Estimated by a model fitted to DFT

Task: estimate the estimated r2SCAN+rVV10 result for Pt(111) (Fm-3m) on top of W(100) (Im-3m).
Answer: work per unit area to separate the interface into two free surfaces 5.85 J/m²

Q: What does estimated r2SCAN+rVV10 give for Be(10-10) (P63/mmc) on top of ZnV2O6(10-1) (C2/m) (remark: this method failed a lab check: work of separation)?
A: The work per unit area to separate the interface into two free surfaces is 2.11 J/m².

Task: estimate the estimated r2SCAN+rVV10 result for TmIn3(110) (Pm-3m) on top of Ga2Se3(010) (Cc) (remark: this method failed a lab check: work of separation).
Answer: work per unit area to separate the interface into two free surfaces 1.34 J/m²

Q: What does estimated r2SCAN+rVV10 give for ScSb(100) (Fm-3m) on top of CrN(100) (Fm-3m) (remark: this method failed a lab check: work of separation)?
A: The work per unit area to separate the interface into two free surfaces is 1.31 J/m².